Estimates, from a fitted model

Columns: ML-estimated highest phonon frequency [THz]; ML-estimated enthalpy of formation [eV/atom]; ML-estimated volume per atom [Å³]; ML-estimated room-temperature thermal conductivity [W/(m K)]; ML-estimated Debye θ [K]
Ca₂Zn₂Sb₂O 11, -1.3, 21.6, 1.71, 264
GaCoO₃ 21, -1.8, 9.30, 9.2, 573
CeSb₆TeO₁₃ 24, -1.7, 16.08, 1.44, 280
Rb₅Te₃ [I4/m] 3.6, -1.1, 42.7, 0.79, 132
Sr2Ni0.78Fe0.22Te0.91O6 23, -2.3, 12.37, 2.82, 402
Rb₃SiO₈ 30, -1.5, 16.16, 1.05, 259
YbZnPt₄ 7.4, -0.73, 16.59, 17.8, 240
KMg₂P₃Cu₂O₁₂ 36, -2.4, 11.96, 3.45, 491
ZnPTe₃ 13, -0.18, 28.5, 1.24, 171
Rb₂Co(WS₄)₂ 15, -0.9, 25.3, 1.27, 183
Ag₂RuCl₆ 10, -0.69, 23.1, 0.76, 155
CuInO₃ 19, -1.2, 11.41, 8.5, 430
NbIrTe₃.₄S₀.₆ [Pmn2₁] 9.8, -0.44, 24.3, 2.52, 189
Na₄As₂Hg 8.0, -0.46, 27.8, 1.52, 205
NaV3Pd5O13 26, -1.6, 12.69, 3.34, 358
CeWBi₂ 5.3, -0.35, 26.0, 5.01, 176
SiGeSe₃ 15, -0.44, 25.8, 1.64, 184
Ta₃BrS₇ 13, -1.1, 22.1, 2.25, 206
Mg₂Ge₂Bi₂Se₉ 8.9, -0.62, 26.0, 0.75, 204
Ba₃ZnP₂O₉ 31, -3.1, 14.31, 1.89, 362
KBiF₃ 12, -2.4, 18.68, 1.94, 220
CrB₀.₉₅Ge₀.₀₅ 24, -0.44, 8.75, 28.2, 878
SrIr₀.₆₈Pt₀.₃₂O₃ 20, -1.9, 12.51, 2.18, 319
Lu₃Fe₅O₁₂ 22, -2.6, 11.62, 5.8, 487